formula, method, remark, work of adhesion (at most twice the metal's surface energy) [J/m²]
Sb(0001) on NiGe(011) (MnP structure), ML-r2SCAN+rVV10, this method failed a lab check, 0.6
Sc(0001) on KBr(001), ML-r2SCAN+rVV10, this method failed a lab check, 0.45
Sb(0001) on LiTaO3(10−10), ML-r2SCAN+rVV10, this method failed a lab check, 0.31
Nb(110) on Zr-terminated SrZrO3(101), ML-r2SCAN+rVV10, this method failed a lab check, 1.8